Machine-learning estimates, not calculations

Q: What does surrogate r²SCAN+rVV10 give for Be(0001) on RuB2(110) (ruthenium diboride structure) (remark: this method has passed no lab check, and failed one on pairs that react)?
A: The ideal work of separation is 3.89 J m⁻².

Q: What does surrogate r²SCAN+rVV10 give for Fd-3m YRh2(110) on Fm-3m Ag(111)?
A: The ideal work of separation is 2.47 J m⁻².

Q: What does surrogate r²SCAN+rVV10 give for cubic MgAg (111)/Mn5Si3-type Y5Si3 (0001)?
A: The ideal work of separation is 2.46 J m⁻².

Q: What does surrogate r²SCAN+rVV10 give for hexagonal BaAg5 (10-10)/cubic SrPd2 (100)?
A: The ideal work of separation is 2.09 J m⁻².